Surrogate-model predictions

m-HfO2, niobium–indium defect pair (Nb(Hf)–In(Hf)) by estimated HSE06 hybrid DFT -> binding energy (positive if they attract) (Fermi level at the conduction band's bottom) -0.16 eV
C in Fd-3m, Al on C's site next to interstitial Fe by ML-estimated HSE06 hybrid DFT -> binding energy (positive if they attract) (Al_C(-1) + Fe_i(0) → Al_C–Fe_i(-1)) 0.76 eV
θ-Al2O3 in C2/m, hydrogen–zirconium defect pair (H(i)–Zr(Al)) by ML-predicted HSE06 hybrid DFT -> binding energy (positive if they attract) (Fermi level at mid-gap) -0.47 eV
GaN, titanium–barium defect pair (Ti(Ga)–Ba(Ga)) by surrogate HSE06 hybrid DFT -> binding energy (positive if they attract) (Fermi level at the valence band's top) 0.07 eV
ZnO, Cu substituting for Zn next to B substituting for Zn by ML-predicted HSE06 hybrid DFT -> binding energy (positive if they attract) (Fermi level at mid-gap) 0.23 eV
beta-Si3N4, lutetium–lithium defect pair (Lu(Si)–Li(Si)) by ML-HSE06 hybrid DFT -> binding energy (positive if they attract) (between neutral defects) 1.65 eV
Si, manganese–manganese defect pair (Mn(i)–Mn(i)) by ML-predicted HSE06 hybrid DFT -> binding energy (positive if they attract) (Mn_i(0) + Mn_i(+1) → Mn_i–Mn_i(+1)) 1.04 eV
zinc-blende SiGe, hydrogen–selenium defect pair (H(i)–Se(Si)), alloy in an ordered configuration by ML-predicted HSE06 hybrid DFT -> binding energy (positive if they attract) (Se_Si(0) + H_i(-1) → Se_Si–H_i(-1)) 0.43 eV
4H-SiC, titanium–rhenium defect pair (Ti(Si)–Re(Si)) by ML-predicted HSE06 hybrid DFT -> binding energy (positive if they attract) (Fermi level at mid-gap) 0.22 eV
HfZrO4 in Pc, magnesium–cadmium defect pair (Mg(Zr)–Cd(Hf)), alloy in an ordered configuration by estimated HSE06 hybrid DFT -> binding energy (positive if they attract) (Fermi level at mid-gap) -0.47 eV
rutile (TiO2), hafnium–gallium defect pair (Hf(Ti)–Ga(Ti)) by estimated HSE06 hybrid DFT -> binding energy (positive if they attract) (Fermi level at mid-gap) -0.04 eV
h-BN, lithium–boron defect pair (Li(B)–B(N)) by ML-predicted HSE06 hybrid DFT -> binding energy (positive if they attract) (B_N(0) + Li_B(0) → B_N–Li_B(0)) 3.84 eV
InGaZnO4 in P2/m, vacancy–aluminum defect pair (Va(O)–Al(In)), alloy in an ordered configuration by ML-HSE06 hybrid DFT -> binding energy (positive if they attract) (Al_In(0) + v_O(0) → Al_In–v_O(0)) -0.18 eV
bromellite (BeO), lithium–hafnium defect pair (Li(Be)–Hf(Be)) by ML-HSE06 hybrid DFT -> binding energy (positive if they attract) (Hf_Be(0) + Li_Be(-1) → Hf_Be–Li_Be(-1)) 0.47 eV
monoclinic Ga2O3, oxygen–tungsten defect pair (O(i)–W(Ga)) by estimated HSE06 hybrid DFT -> binding energy (positive if they attract) (W_Ga(+1) + O_i(-2) → W_Ga–O_i(-1)) 1.7 eV
InP, sulfur–aluminum defect pair (S(P)–Al(In)) by ML-estimated HSE06 hybrid DFT -> binding energy (positive if they attract) (between neutral defects) -0.06 eV